Estimates for ideal, clean interfaces

[ML-predicted r²SCAN+rVV10] Tl(0001)/VSi-terminated V₃Si(001) (A15 type) (remark: this method has passed no lab check, and failed one on pairs that react): work of separation W_sep = 1.89 J m⁻²
[ML-predicted r²SCAN+rVV10] LuIr₂(110) (Fd3̄m)/LiO(112̄0) (P6₃/mmc) (remark: this method failed a lab check: work of separation): work of separation W_sep = 3.88 J m⁻²